Rough figures, taken from calculations and perturbed at random

formula; symmetry; system; functional; remark; result
4H-SiC; -; Sc_Si-V_C pair; approximate DFT-HSE06; -; pairing energy (Sc_Si⁻¹ + V_C⁺² ⇌ (Sc_Si-V_C)⁺¹, energy released on pairing) 2.43 eV
quartz (SiO₂); P3₂21; C_O-Ge_Si pair; approximate DFT-HSE06; "C_O–Ge_Si(+3) can rearrange into a lower defect; C_O–Ge_Si(+3) has rearranged away from the named sites; C_O–Ge_Si(+3) may not be converged; C_O–Ge_Si can rearrange into a lower defect; the host may rearrange around C_O–Ge_Si(+3)"; pairing energy (C_O⁺² + Ge_Si⁰ + h⁺ ⇌ (C_O-Ge_Si)⁺³, energy released on pairing) 2.23 eV